ML-r2SCAN+rVV10 predicts that double-layer NaW2O2Cl6 (remark: this method failed a lab check) has a work of adhesion of 0.24 J/m2.
ML-HSE06 + SOC gives the Mg0.3125Zn0.6875Se/Ge interface, coherently strained to (001)-oriented GaAs (remark: this method failed a lab check) a valence band offset (Zn0.6875Mg0.3125Se relative to Ge) of -1.7 eV.
ML-r2SCAN meta-GGA gives a-Fe-C-Co-Ta (6 at.% C, 5 at.% Co and 3 at.% Ta, balance Fe) (remark: a learned potential made the glass) a formation energy relative to the pure elements of 0.2 eV/atom.
ML-r2SCAN+rVV10 predicts that the TeHg3Bi (111) surface (Cmcm) has a work function φ of 4.4 eV.
ML-r2SCAN meta-GGA predicts that the Ba3Sc2O6 (103) surface (I4/mmm) has an E_surf of 0.9 J/m2.
ML-r2SCAN with HSE06 band edges gives substitutional chlorine on the oxygen site (ClO) in CaZn3O4 (Cm) (remark: further charges may be stable) an ε(0/+) − E_v of 2.9 eV.
ML-r2SCAN, quasi-harmonic to first order gives LuPtAl (P-62m) a direction-averaged linear expansion coefficient α_L(300 K) computed with the r2SCAN functional of 10 ×10⁻⁶ K⁻¹.
ML-r2SCAN+rVV10 with HSE06 band edges gives R-3m CdCN2(11-20) on top of P-43m Cu3VS4(110) a valence band offset (CdCN2 relative to Cu3VS4) of -0.5 eV.
ML-r2SCAN+U gives Rb2SeF5 (P4/mmm) (remark: without LO-TO splitting) an ω_max(Γ) of 554 cm⁻¹.
ML-r2SCAN with hybrid band edges predicts that Hf0.7Al0.3O1.35N0.34 on a Si substrate (remark: a learned potential made the glass; this method failed a lab check) has a conduction band offset (Hf0.7Al0.3O1.35N0.34 relative to Si) of 1.2 eV.
ML-HSE06 hybrid DFT predicts that LiPtIO6 (P-31c) has a high-frequency dielectric constant of 4.3.
ML-HSE06 + SOC predicts that the Cd0.5Hg0.5Se/Zn0.5Mg0.5Se0.5Te0.5 interface, coherently strained to (001)-oriented Zn0.25Cd0.75Se (remark: this method failed a lab check) has a valence band offset (Hg0.5Cd0.5Se relative to Zn0.5Mg0.5Se0.5Te0.5) of 0.2 eV.
ML-r2SCAN+rVV10 with HSE06 band edges predicts that a film of P63/mmc Zr(0001) on P-3m1 Ge2Sb2Se5(0001) (remark: this method failed a lab check) has a Schottky barrier height for electrons of 0.1 eV.
ML-r2SCAN meta-GGA predicts that Ba2CrN3 (Cmcm) has a shear modulus μ of 35 GPa.
ML-r2SCAN meta-GGA gives Pr3Mg4Tl4 (Immm) a plasma frequency of 2.6 eV.
ML-r2SCAN+rVV10 predicts that Cd(0001) on ThO2(111) (fluorite structure) (remark: this method failed a lab check) has an interfacial work of separation of 0.6 J/m2.
ML-HSE06 hybrid DFT predicts that Ge vacancy in SrGe2As2 (P42mc) (remark: further charges may be stable) has an ε(0/+) − E_v of 0.0 eV.
ML-r2SCAN meta-GGA gives a dilute Co dopant in Ga (Fm-3m) an E_sol relative to the pure solute element of 0.2 eV.
ML-r2SCAN meta-GGA gives the PdSb32O47 (111) surface (P1) an E_surf of 0.3 J/m2.
ML-r2SCAN+rVV10 gives the LiAl5Se8 (014) surface (P-1) (from the bulk band edges) an ionisation energy of 5.9 eV.
ML-HSE06 hybrid DFT gives a fluorine interstitial (F_i) in FrNaF2 (P4/nmm) (remark: further charges may be stable) an ε(0/+) − E_v of 0.7 eV.
ML-r2SCAN+rVV10 with HSE06 band edges predicts that Pm-3m KZnF3(110) on I-42d SiO2(100) has a valence band offset (KZnF3 relative to SiO2) of 0.8 eV.
ML-HSE06 on a learned potential's paths gives zinc diffusion via vacancies in ordered Cd0.5Zn0.5S (R3m) (ion charge: 2, path: the easiest) a diffusion energy barrier of 1.2 eV.
ML-r2SCAN+rVV10 with HSE06 band edges gives a film of Fm-3m Pd(110) on Fm-3m SnTe(110) (remark: this method failed a lab check) a Schottky barrier height for electrons of 0.4 eV.
ML-r2SCAN+D3 gives a-Se-Te-Sb-Ga (33 at.% Te, 15 at.% Sb and 11 at.% Ga, balance Se) (remark: a learned potential made the glass) an energy of formation (E_form) of -0.2 eV/atom.
ML-r2SCAN meta-GGA predicts that AlIn2P3 (Imm2) has a shear modulus μ of 39 GPa.
ML-r2SCAN+rVV10 predicts that amorphous gallium zinc magnesium tin oxide (Zn/(Ga+Zn+Mg+Sn) = 0.24, Mg/(Ga+Zn+Mg+Sn) = 0.15, Sn/(Ga+Zn+Mg+Sn) = 0.1) (remark: a learned potential made the glass) has a volumetric mass density of 5.2 g/cm3.
ML-r2SCAN+rVV10 gives amorphous Zn50Ge39Al11 oxide (remark: a learned potential made the glass) a volumetric mass density of 4.8 g/cm3.
ML-r2SCAN meta-GGA predicts that AlNbO4 (Pnc2) has a bulk elastic modulus of 206 GPa.
ML-r2SCAN meta-GGA gives the HfCoAs (001) surface (Pnma) an E_surf of 2.0 J/m2.
ML-r2SCAN meta-GGA gives the Mo2ReB2 (111) surface (P4/mbm) an E_surf of 3.1 J/m2.
ML-r2SCAN meta-GGA predicts that Mg2InAs5P4O21 (P21) has a static k value of 7.